Surrogate-model predictions

[ML-estimated r²SCAN+rVV10] film of RuSi (110) on LiC (101): work per unit area to separate the interface into two free surfaces = 1.37 J m⁻²
[ML-estimated r²SCAN+rVV10] Bi (0001)/Co-ended FeSi-structured CoSi (111) (remark: this method has passed no lab check, and failed one on pairs that react): reversible work per unit area to separate the interface into two free surfaces = 0.99 J m⁻²
[ML-estimated r²SCAN+rVV10] film of TaC (100) on LaCuO2 (01-12) (remark: this method failed a lab check: work of separation): work per unit area to separate the interface into two free surfaces = 1.3 J m⁻²
[ML-estimated r²SCAN+rVV10] film of PbBrF (001) on SrTe (100): work per unit area to separate the interface into two free surfaces = 0.26 J m⁻²